- MoAl₂₀Zn₂B₆ (molybdenum aluminum zinc boride) [#216], (111) face: ML-RPBE E_ads(H) from RPBE -0.3 eV
- two-layer 1T-Ta₂CS₂: ML-r2SCAN+rVV10 (remark: this method failed a lab check) interlayer separation energy 0.38 J/m^2
- two-layer La₂PBr₂: ML-r2SCAN+rVV10 (remark: this method failed a lab check) interlayer separation energy 0.20 J/m^2
- Pd(111) on C(110) (diamond structure): ML-r2SCAN+rVV10 with HSE06 band edges Ec − EF at the interface 4.0 eV
- Rb₂Mo₂O₇ (rubidium molybdenum oxide) [#2], point defect V_O⁰, oxygen chemical potential at its upper limit: ML-r²SCAN formation energy E_f 4.2 eV
- AlGaSeO₆ [#70], temperature: 300: ML-r²SCAN average lattice thermal conductivity κL at 300 K without isotope scattering (Boltzmann transport equation, r2SCAN) 15 W m-1 K-1
- amorphous Si₀.₅La₀.₄₈Ti₀.₀₂O₁.₃₅N₀.₂₈: ML-r²SCAN (remark: a learned potential made the glass) E_form -3.0 eV atom⁻¹
- amorphous Zr₀.₈₅Ca₀.₁₅O₁.₃N₀.₃₇: ML-r2SCAN+rVV10 (remark: a learned potential made the glass) ρ 5.2 g cm⁻³
- GaTb₃As₄ (gallium terbium arsenide) [#8], point defect V_Tb⁰, terbium chemical potential at its upper limit: ML-r²SCAN formation energy E_f 6.2 eV
- CuGeP [R-3m]: ML-r²SCAN (remark: without LO-TO splitting) highest-frequency Γ mode without LO–TO splitting 385 1/cm
- NaTl₂ScF₆ (sodium thallium scandium fluoride) [#225], (100) face: ML-r²SCAN ionisation energy 7.0 eV
- MgGeP₂ [#122], point defect O_P: ML-HSE (remark: further charges may be stable) (0/1-) charge transition level above the VBM 1.2 eV
- InGaP (93.75% In)/In₀.₅Al₀.₅As₀.₂₅P₀.₇₅ heterostructure, pseudomorphic on GaP₀.₃₁₂₅Sb₀.₆₈₇₅(001): ML-HSE06 with spin–orbit coupling (remark: this method failed a lab check) barrier height for electrons going from the first layer to the second layer 0.4 eV
- Cu(VO)₂(PO₄)₂·4H₂O [#2]: ML-r2SCAN+U and HSE06 total (electronic + ionic) dielectric constant 7
- amorphous Ge–La–Ta–O–N (19.1 at.% Ge, 12.5 at.% La, 5.1 at.% Ta, 50 at.% O and 13.3 at.% N): ML-r²SCAN (remark: a learned potential made the glass) E_form -2.4 eV atom⁻¹
- SrGaTaO₅ (strontium gallium tantalum oxide) [#15], point defect Mg_Ga: ML-r2SCAN with HSE06 band edges (remark: further charges may be stable) (0/1-) charge transition level above the VBM 1.1 eV
- BaS (100)/KF (100) stack: ML-r2SCAN+rVV10 with HSE06 band edges barrier height for holes going from the film to the substrate 4.1 eV
- AlLa₂SbO₇ [#74]: ML-HSE ε_inf 3.9
- Sr₃P₂H [#15]: ML-r2SCAN+rVV10 heat of formation -1.1 eV atom⁻¹
- PrTm₃S₆ (praseodymium thulium sulfide) [#11]: ML-r²SCAN (remark: without LO-TO splitting) highest-frequency Γ mode without LO–TO splitting 345 1/cm
- amorphous SiO₂-La₂O₃-SrO-TiO₂ (molar ratio 58.3:19:11.9:10.7): an ML model of a learned potential ρ 4.1 g cm⁻³
- ML HfSe₂ contacted by NbSe₂: ML-r2SCAN+rVV10 with HSE06 band edges (remark: this method failed a lab check) Ec − EF at the interface 0.9 eV
- Ti₂CeO₆ (titanium cerium oxide) [#2]: ML-r2SCANh heat of formation -3.5 eV atom⁻¹
- amorphous Te₆₅S₂₆Ga₉: ML-r2SCAN+rVV10 (remark: a learned potential made the glass) ρ 5.0 g cm⁻³
- AlZnNa₂F₇ weberite: ML-HSE ε_inf 1.9
- Pr₅Si₂S₁₇Se₃I [#2], point defect Mg_Pr, optimal growth conditions for forming the defect: ML-r2SCAN with HSE06 band edges (remark: further charges may be stable) defect formation energy E^f for a mid-gap Fermi level 0.8 eV
- Nb in Al at 800 K: ML-r²SCAN free energy of solute segregation to grain boundaries -0.4 eV
- InNb3O6 [P63/mcm]: ML-HSE ε_inf 8
- Fm-3m KI(110) on R-3c LaAlO3(01-12): ML-r2SCAN+rVV10 (remark: this method failed a lab check) work of interfacial separation 0.7 J/m^2
- La₂Co₈P (lanthanum cobalt phosphide) [#74]: ML-r²SCAN predicted bandgap energy 0.0 eV
- two-layer ThSe₃: ML-r2SCAN+rVV10 (remark: this method failed a lab check) interlayer separation energy 0.28 J/m^2
- LuB₂O₄F (101) surface [#14]: ML-r²SCAN γ_surf 0.9 J/m^2